Tl4Ag3H16I9Br3N (P42/m) by ML-DFT-HSE06 -> predicted bandgap 3.30 eV
AcTaO<sub>4</sub> (Cmcm) by ML-DFT-HSE06 -> predicted bandgap 4.30 eV